# Estimates from a network trained on simulations for materials that may not exist (not first-principles results)

ML-r2SCAN+rVV10 with HSE06 band edges gives the LaInO3 (100) (Pnma)/AlInP2 (112) (P-4m2) [zincblende (110)] heterojunction a conduction-band edge of LaInO3 above that of AlInP2 of -0.1 eV.
ML-r2SCAN+rVV10 with HSE06 band edges gives the GaSb (110) (F-43m)/RbErS2 (10-14) (R-3m) heterojunction (remark: 4f levels left out) a conduction-band edge of GaSb above that of RbErS2 of -0.8 eV.
ML-r2SCAN+rVV10 with HSE06 band edges predicts that the Ba2PbO4 (110) (I4/mmm)/Zr3GeO8 (103) (I-42m) heterojunction, fit 2 has a conduction-band edge of Ba2PbO4 above that of Zr3GeO8 of -3.0 eV.
ML-r2SCAN+rVV10 with HSE06 band edges gives the InP (100) (F-43m)/Cs2HgO2 (110) (I4/mmm) heterojunction, fit 3 a conduction-band edge of InP above that of Cs2HgO2 of -0.1 eV.
ML-r2SCAN+rVV10 with HSE06 band edges predicts that the BiOF (001) (P4/nmm)/RbBr (100) (Fm-3m) heterojunction has a conduction-band edge of BiOF above that of RbBr of -1.8 eV.
ML-r2SCAN+rVV10 with HSE06 band edges gives the MoS2 (0001) (P63/mmc)/Ga2AsP (001) (P-4m2) [zincblende (100)] heterojunction a conduction-band edge of MoS2 above that of Ga2AsP of -1.2 eV.
ML-r2SCAN+rVV10 with HSE06 band edges predicts that the SnWO4 (010) (Pnna)/Te2O5 (10-1) (P21) heterojunction has a conduction-band edge of SnWO4 above that of Te2O5 of 0.3 eV.
ML-r2SCAN+rVV10 with HSE06 band edges predicts that Fm-3m NaF(100) on R-3m Bi2Se3(0001) has a conduction-band edge of NaF above that of Bi2Se3 of 5.8 eV.
ML-r2SCAN+rVV10 with HSE06 band edges gives P63/mmc MoSe2(0001) on Fm-3m RbCl(100) a conduction-band edge of MoSe2 above that of RbCl of -3.1 eV.
ML-r2SCAN+rVV10 with HSE06 band edges gives the KNdS2 (0001) (R-3m)/BiOBr (001) (P4/nmm) heterojunction (remark: 4f levels left out) a conduction-band edge of KNdS2 above that of BiOBr of 3.4 eV.
ML-r2SCAN+rVV10 with HSE06 band edges predicts that the Lu2Ti2O7 (110) (Fd-3m)/Ba2BiSbO6 (10-14) (R-3) heterojunction has a conduction-band edge of Lu2Ti2O7 above that of Ba2BiSbO6 of -0.1 eV.
ML-r2SCAN+rVV10 with HSE06 band edges predicts that C2/c Y2SiO5(11-1) on P63mc ZnS(10-10) [4H polytype] has a conduction-band edge of Y2SiO5 above that of ZnS of 1.4 eV.
ML-r2SCAN+rVV10 with HSE06 band edges gives the PbTe (100) (Fm-3m)/MgF2 (101) (P42/mnm) heterojunction a conduction-band edge of PbTe above that of MgF2 of -3.4 eV.
ML-r2SCAN+rVV10 with HSE06 band edges gives Cc Cu2SnS3(010) on I-43m Li3NbO4(110) a conduction-band edge of Cu2SnS3 above that of Li3NbO4 of -2.1 eV.
ML-r2SCAN+rVV10 with HSE06 band edges gives the SrZn2As2 (0001) (P-3m1)/GaAs (110) (F-43m) heterojunction a conduction-band edge of SrZn2As2 above that of GaAs of 0.0 eV.
ML-r2SCAN+rVV10 with HSE06 band edges gives the RbLaS2 (0001) (R-3m)/La2O3 (0001) (P-3m1) heterojunction a conduction-band edge of RbLaS2 above that of La2O3 of 1.5 eV.